Machine-learning estimates, not calculations

Formula  Theory  Remark  Result
hexagonal Zr5Al3C(10-10)/cubic Co2MnGa(110) stack  ML-predicted r2SCAN+rVV10  -  work of interfacial separation 3.7 J m-2
Pnnm CaBr2(010) on F-43m InSb(100)  ML-predicted r2SCAN+rVV10  -  work of interfacial separation 0.25 J m-2
tetragonal Mn2Au(110)/hexagonal WC(10-10) stack  ML-predicted r2SCAN+rVV10  -  work of interfacial separation 3.56 J m-2
tetragonal Mo2N(100)/tetragonal Bi2O2Se(101) stack  ML-predicted r2SCAN+rVV10  this method failed a lab check: work of separation  work of interfacial separation 1.67 J m-2
Ce(111)–TaB(101) interface  ML-predicted r2SCAN+rVV10  this method has passed no lab check, and failed one on pairs that react  work of separation (WoS) 3.54 J m-2
PbFCl-type LaSF(101)/tetragonal Ba2ZrO4(110) stack  ML-predicted r2SCAN+rVV10  -  work of interfacial separation 1.13 J m-2
Sr(001)–LaInO3(001) interface  ML-predicted r2SCAN+rVV10  this method failed a lab check: a work of adhesion's change between two substrates  work of separation (WoS) 1.82 J m-2
inverse perovskite Ti3AlN(110)/face-centered cubic Al(110) stack  ML-predicted r2SCAN+rVV10  -  work of interfacial separation 4.51 J m-2
I4/mmm In(101) on P6/mmm CoSn(0001)  ML-predicted r2SCAN+rVV10  -  work of interfacial separation 2.67 J m-2
Re(0001)–CaTiO3(100) interface  ML-predicted r2SCAN+rVV10  this method failed a lab check: a work of adhesion's change between two substrates  work of separation (WoS) 1.49 J m-2
Pb(111)–N-ended tungsten carbide-structured TaN(10−12) interface  ML-predicted r2SCAN+rVV10  this method has passed no lab check, and failed one on pairs that react  work of separation (WoS) 0.98 J m-2
MgCu2-type ZrW2(110)/B2 YbIn(100) stack  ML-predicted r2SCAN+rVV10  -  work of interfacial separation 3.5 J m-2
cubic LaPt2(110)/cubic K2Pt(110) stack  ML-predicted r2SCAN+rVV10  this method failed a lab check: work of separation  work of interfacial separation 1.48 J m-2
hexagonal close-packed Lu(10-10)/monoclinic AlGa3N4(010) [wurtzite (11-20)] stack  ML-predicted r2SCAN+rVV10  this method failed a lab check: work of separation  work of interfacial separation 3.09 J m-2
Cmcm ScGe2(010) on P6/mmm NbB2(0001)  ML-predicted r2SCAN+rVV10  -  work of interfacial separation 4.62 J m-2
rhombohedral BaGeF6(01-12)/A-Nd2O3(01-11) stack  ML-predicted r2SCAN+rVV10  -  work of interfacial separation 0.94 J m-2
tetragonal CoPt(001)/trigonal Ag2BaS2(10-11) stack  ML-predicted r2SCAN+rVV10  this method failed a lab check: work of separation  work of interfacial separation 1.78 J m-2
P4/mmm FePt(001) on P63/mcm Zr5Ge3(10-10)  ML-predicted r2SCAN+rVV10  -  work of interfacial separation 4.54 J m-2
cubic TaN(100)/hexagonal Tm(0001) stack  ML-predicted r2SCAN+rVV10  -  work of interfacial separation 3.02 J m-2
ζ-Fe2N-type W2C(101)/hexagonal Ho(0001) stack  ML-predicted r2SCAN+rVV10  -  work of interfacial separation 4.14 J m-2
rhombohedral RbTmO2(0001)/orthorhombic Li2PdO2(011) stack  ML-predicted r2SCAN+rVV10  -  work of interfacial separation 0.37 J m-2
R-3m RbLuS2(0001) on Fm-3m BaSe(100)  ML-predicted r2SCAN+rVV10  -  work of interfacial separation 0.17 J m-2
orthorhombic FeSe2(001)/orthorhombic Si2N2O(100) stack  ML-predicted r2SCAN+rVV10  -  work of interfacial separation 2.15 J m-2
P6/mmm ScB2(11-20) on Cmcm FeAl6(001)  ML-predicted r2SCAN+rVV10  -  work of interfacial separation 2.82 J m-2
MAX-phase Zr2InN(0001)/hexagonal Ru(0001) stack  ML-predicted r2SCAN+rVV10  -  work of interfacial separation 5.17 J m-2
hexagonal Ru(10-10)/hexagonal close-packed Os(0001) stack  ML-predicted r2SCAN+rVV10  -  work of interfacial separation 6.01 J m-2
Ca(001)–MgB2(10−11) interface  ML-predicted r2SCAN+rVV10  this method has passed no lab check, and failed one on pairs that react  work of separation (WoS) 1.71 J m-2
Fm-3m RbI(110) on Fd-3m C(110)  ML-predicted r2SCAN+rVV10  -  work of interfacial separation 0.36 J m-2
P-3m1 PtTe2(0001) on C2/m Ni3Sn4(001)  ML-predicted r2SCAN+rVV10  -  work of interfacial separation 0.99 J m-2
hexagonal Si3N4(10-10)/rhombohedral Bi2GeTe4(0001) stack  ML-predicted r2SCAN+rVV10  -  work of interfacial separation 0.68 J m-2
tetragonal SnO2(101)/tetragonal InPS4(100) stack  ML-predicted r2SCAN+rVV10  -  work of interfacial separation 0.67 J m-2
B2 LiTl(110)/orthorhombic ScAlN2(010) [wurtzite (10-10)] stack  ML-predicted r2SCAN+rVV10  this method failed a lab check: work of separation  work of interfacial separation 1.9 J m-2